The following values are all machine-learning estimates of the named functional's results, rather than calculations or measurements. Some random noise has been added.

Within estimated HSE06, the binding energy (drop in energy from two distant neutral defects to one neutral pair) for the P-on-Se substitution next to an adsorbed Na atom in monolayer MoSe2 comes to 2.0 eV.
The neutral binding energy (referenced to the two isolated neutral defects, positive if pairing is favoured) for Cr on the In sublattice and vanadium at a site normally held by In on neighbouring sites in crystalline InGaZnO4, with Ga and Zn ordered in rows, according to estimated HSE06, is 0.72 eV.
The estimated HSE06 functional places the pair binding strength (energy by which the neutral pair lies below its separate neutral constituents) for the first-neighbour pair formed by Se substituting for P and vanadium substituting for In in zinc-blende InP at 0.30 eV.
Note that the estimated r2SCAN segregation energy (final minus initial energy as the dopant leaves the semiconductor interior for the best interface site) for Nb at an interstitial site at the interface of Ru on Ge(110) (remark: an idealized interface) is -2.90 eV.
At the estimated r2SCAN level, the interfacial segregation energy for N on a host lattice site in the interfacial region of Tl/SiGe(110) (remark: an idealized interface) is -1.6 eV.
In estimated r2SCAN, the segregation energy (dopant energy at the best interface site minus that inside the semiconductor) associated with the Ti interstitial where ErBi meets Si(110) (remark: an idealized interface) is -1.45 eV.
Based on estimated HSE06, the neutral binding energy (referenced to the two isolated neutral defects, positive if pairing is favoured) for germanium with the Sb_Ge substitutional defect sitting right next to interstitial Ni is estimated at about 0.15 eV.
The binding energy (drop in energy from two distant neutral defects to one neutral pair) for Br substituting for Se and the Li-on-Zn substitution on neighbouring sites in zinc-blende ZnSe, according to estimated HSE06, is about 2.8 eV.
Density functional theory with estimated HSE06 puts the binding energy (drop in energy from two distant neutral defects to one neutral pair) for an extra Au atom between lattice sites directly beside substitutional Na on the Si site in Si (Fd-3m) at 3.42 eV.
For the Cu(111)/Ta-ended tungsten carbide-type TaN(0001) interface with a sheet density of 9.6e14 O atoms per cm² (remark: not checked against measurements), the estimated r2SCAN work of separation after relaxation is 1.0 J/m2.
Evaluating the pair binding energy (neutral charge states, negative if unbound) for Zn at an interstitial site immediately neighbouring one Zn atom in an interstitial position in SiGe, ordered as zinc blende (the real alloy is random) with estimated HSE06 gives 0.89 eV.
Going by estimated r2SCAN, the segregation energy (energy change on moving the dopant from inside the semiconductor to its most stable interface site) for ScB12 on Si(001) with substitutional Ga on the Si site at the interface (remark: an idealized interface) should be -1.7 eV.
If you need the neutral-pair binding energy (positive when the pair is more stable than its separate neutral parts) for a defect pair in Ge with Cu at an interstitial site next to a substitutional Be atom, estimated HSE06 gives 1.8 eV.
